Rough figures, taken from calculations and perturbed at random.

If you need the E(solute at interface) − E(solute in bulk GaN) for substitutional Fe on the Al or Ga site at the Al₀.₂₅Ga₀.₇₅N/GaN(0001) heterointerface (2.85×10¹⁴ atoms/cm²), approximate HSE06 hybrid DFT gives 0.07 eV.
With approximate r2SCAN meta-GGA, the E(solute at interface) − E(solute in bulk Al₀.₂₅Ga₀.₇₅N) for substitutional Sc on the Al or Ga site at the Al₀.₂₅Ga₀.₇₅N/GaN(0001) heterointerface (0.95×10¹⁴ atoms/cm²) is -0.04 eV.
[approximate r2SCAN meta-GGA] The E(solute at interface) − E(solute in bulk GaAs) for Se in place of As at the interface of AlAs on GaAs(001) (1.56×10¹⁴ per cm²) is about -0.1 eV.
System: the AlAs/GaAs(001) heterojunction with an interfacial Bi_As defect (1.56×10¹⁴ atoms/cm²); functional: approximate r2SCAN meta-GGA; E(solute at interface) − E(solute in bulk AlAs): -0.41 eV.
The predicted E(solute at interface) − E(solute in bulk In₀.₅Ga₀.₅As) for substitutional Be on the Ga or In site at the In₀.₅Ga₀.₅As/InP(001) heterointerface (1.43×10¹⁴ atoms/cm²), using approximate r2SCAN meta-GGA, is about -0.01 eV.
The approximate HSE06 hybrid DFT functional places the E(solute at interface) − E(solute in bulk GaN) for substitutional Be on the Ga or In site at the In₀.₂₅Ga₀.₇₅N/GaN(0001) heterointerface (2.85×10¹⁴ atoms/cm²) at -0.25 eV.
Applied to substitutional Bi on the As or P site at the In₀.₅Al₀.₅As/InP(001) heterointerface (0.72×10¹⁴ atoms/cm²), approximate r2SCAN meta-GGA gives the E(solute at interface) − E(solute in bulk In₀.₅Al₀.₅As) as -0.15 eV.
Within the approximate r2SCAN meta-GGA approximation, the E(solute at interface) − E(solute in bulk GaN) for substitutional B on the Al or Ga site at the Al₀.₂₅Ga₀.₇₅N/GaN(0001) heterointerface (0.71×10¹⁴ atoms/cm²) takes the value 0.06 eV.
The energy of segregation from the germanium interior to the interface obtained with approximate r2SCAN meta-GGA for Sn in place of Ge or Si at the interface of Ge on Si(001) (1.69×10¹⁴ per cm²) is about 0.0 eV.
At the approximate r2SCAN meta-GGA level, the E(solute at interface) − E(solute in bulk In₀.₂₅Ga₀.₇₅As) for Fe in place of Ga or In at the interface of In0.25Ga0.75As on GaAs(001) (1.56×10¹⁴ per cm²) is 0.0 eV.
We consider substitutional Be on the Ga or In site at the In₀.₅Ga₀.₅As/InP(001) heterointerface (0.72×10¹⁴ atoms/cm²), for which the approximate r2SCAN meta-GGA E(solute at interface) − E(solute in bulk InP) is -0.13 eV.
System: interstitial Cu at the In₀.₅Al₀.₅As/InP(001) interface (0.72×10¹⁴ atoms/cm²); functional: approximate r2SCAN meta-GGA; E(solute at interface) − E(solute in bulk In₀.₅Al₀.₅As): about 0.0 eV.
For a system consisting of Cu_i at the Ge/Si(110) heterointerface (1.59×10¹⁴ atoms/cm²) (remark: another sort of site lies lower), the approximate HSE06 hybrid DFT energy of segregation from the silicon interior to the interface is about 0.02 eV.
If you need the energy of segregation from the silicon interior to the interface for F_i at the Ge/Si(110) heterointerface (1.59×10¹⁴ atoms/cm²), approximate r2SCAN meta-GGA gives 0.0 eV.
Result for Li as an interstitial at the interface of Si0.75Ge0.25 on Si(001) (0.84×10¹⁴ per cm²) (remark: the alloy is an ordered stand-in), approximate r2SCAN meta-GGA level, E(solute at interface) − E(solute in bulk Si₀.₇₅Ge₀.₂₅): about 0.01 eV.
